Machine-learning estimates, not calculations

[surrogate r2SCAN+rVV10] Fd-3m LaPt2(100) on Fm-3m LiH(100) (remark: this method failed a lab check: work of separation): separation work = 1.46 J m-2
[surrogate r2SCAN+rVV10] cubic Yb(110) grown on trigonal Sm2O2Se(01-11) (remark: this method failed a lab check: work of separation): separation work = 1.56 J m-2
[surrogate r2SCAN+rVV10] rhombohedral Bi(0001) grown on cuprite Cu2O(111) (remark: this method failed a lab check: work of separation): separation work = 0.81 J m-2
[surrogate r2SCAN+rVV10] TiO2(112) (I4_1/amd) grown on cubic CsPbBr3(100): separation work = 0.37 J m-2